A fitted model's guesses.

## Pd4Pt3Cu (C2/m)
ML-r²SCAN results
rms Fermi velocity: 2.70 ×10⁵ m/s

## Hf6InGa (P4/mmm)
ML-r²SCAN results
interband ε2 (0.5 eV): 65